Machine-learning estimates, not calculations

{"formula": "P6/mmm FeSn(10-10) on Pmmn Ag3Sn(100)", "xc": "estimated r2SCAN+rVV10", "work of separation [J/m²]": 1.7}
{"formula": "Cu3Au-type HfIr3(100) deposited on orthorhombic PtGe(001)", "xc": "estimated r2SCAN+rVV10", "work of separation [J/m²]": 4.1}
{"formula": "tetragonal Mo5Ge3(101) deposited on face-centered cubic Pt(111)", "xc": "estimated r2SCAN+rVV10", "work of separation [J/m²]": 4.3}
{"formula": "cubic CuBr(100) deposited on cubic ZnGa2O4(100)", "xc": "estimated r2SCAN+rVV10", "work of separation [J/m²]": 1.2}
{"formula": "NaCl-type TbN(100) deposited on tetragonal BaHI(001)", "xc": "estimated r2SCAN+rVV10", "work of separation [J/m²]": 0.3}
{"formula": "Cmcm CrB(111) on I4/mmm TaNi2(001)", "xc": "estimated r2SCAN+rVV10", "work of separation [J/m²]": 4.7}
{"formula": "cubic LaMg2(110) deposited on face-centered cubic Rh(100)", "xc": "estimated r2SCAN+rVV10", "work of separation [J/m²]": 4.1}
{"formula": "orthorhombic PtGe(101) deposited on face-centered cubic Rh(111)", "xc": "estimated r2SCAN+rVV10", "work of separation [J/m²]": 3.5}
{"formula": "cubic Li2Se(110) deposited on tetragonal BaTiO3(100)", "xc": "estimated r2SCAN+rVV10", "work of separation [J/m²]": 1}
{"formula": "Y(0001)/TiAl-terminated Ti3AlN(111)", "xc": "estimated r2SCAN+rVV10", "remark": "this method has passed no lab check, and failed one on pairs that react", "work of separation [J/m²]": 2.9}
{"formula": "Pm-3m MgPd(100) on Fm-3m Cs2PbCl6(110)", "xc": "estimated r2SCAN+rVV10", "remark": "this method failed a lab check: work of separation", "work of separation [J/m²]": 2}
{"formula": "face-centered cubic Pt(111) deposited on tetragonal TiAl3(001)", "xc": "estimated r2SCAN+rVV10", "work of separation [J/m²]": 5.2}